Surrogate-model predictions

Compound & Space group & System & Method & Remark & Result \\
\hline
zinc-blende gallium(III) phosphide & - & vacancy–fluorine defect pair (VGa–FP) & estimated HSE & shallow levels aren't counted & E(-2/-3) - E$_{VBM}$ 2.07 eV \\
wurtzite zinc(II) oxide & P6$_{3}$mc & niobium–sodium defect pair (NbZn–NaZn) & surrogate HSE & - & E$_{b}$ (neutral pair from neutral constituents, positive means attraction) 3.11 eV \\
cubic boron monoarsenide & F-43m & tellurium–beryllium defect pair (TeAs–BeB) & ML-predicted HSE & - & E$_{b}$ (p-type limit, E$_{F}$ = E$_{v}$, positive means attraction) 0.77 eV \\
ZrSiO$_{4}$ (zirconium orthosilicate) & I4$_{1}$/amd & hydrogen–tungsten defect pair ($\mathrm{H_{i}}$–$\mathrm{W_{Si}}$) & ML-estimated HSE & shallow levels aren't counted & E(+3/+2) - E$_{VBM}$ 3.12 eV \\
zinc-blende aluminium arsenide & F-43m & nickel–selenium defect pair ($\mathrm{Ni_{i}}$–$\mathrm{Se_{As}}$) & ML-predicted HSE & - & E$_{b}$ ($\mathrm{Se_{As}}^{+1}$ + $\mathrm{Ni_{i}}^{0}$ -> ($\mathrm{Se_{As}}$–$\mathrm{Ni_{i}}$)$^{+1}$, positive means attraction) 0.07 eV \\
β-Ga2O3 & C2/m & Ti on Ga's site next to interstitial Cu & ML-HSE & shallow levels aren't counted & E$_{CBM}$ - E(+1/-1) 0.07 eV \\
ZnSe (zinc(II) selenide) & F-43m & $\mathrm{C_{i}}$ migration, zinc-blende, q = 0 & estimated r²SCAN & - & migration barrier 1.03 eV \\
monoclinic hafnium dioxide & P2$_{1}$/c & strontium–arsenic defect pair (SrHf–AsO) & estimated HSE & - & E$_{b}$ ($\mathrm{As_{O}}^{0}$ + $\mathrm{Sr_{Hf}}^{-2}$ -> ($\mathrm{As_{O}}$–$\mathrm{Sr_{Hf}}$)$^{-2}$, positive means attraction) 0.47 eV \\
bixbyite indium sesquioxide & - & zinc–sodium defect pair (ZnIn–NaIn) & estimated HSE & - & E$_{b}$ ($\mathrm{Na_{In}}^{0}$ + $\mathrm{Zn_{In}}^{0}$ -> ($\mathrm{Na_{In}}$–$\mathrm{Zn_{In}}$)$^{0}$, positive means attraction) 1.36 eV \\
rhombohedral perovskite lanthanum aluminum oxide & - & hafnium–germanium defect pair (HfLa–GeLa) & estimated HSE & - & E$_{b}$ (n-type limit, E$_{F}$ = E$_{c}$, positive means attraction) 0.47 eV \\
bixbyite yttrium(III) oxide & - & vacancy–phosphorus defect pair (VY–PY) & ML-HSE & - & E$_{b}$ (neutral pair from neutral constituents, positive means attraction) 5.56 eV \\
baddeleyite (zirconium oxide) & - & silicon–beryllium defect pair (SiZr–BeZr) & ML-predicted HSE & shallow levels aren't counted & E(+2/+1) - E$_{VBM}$ 0.48 eV \\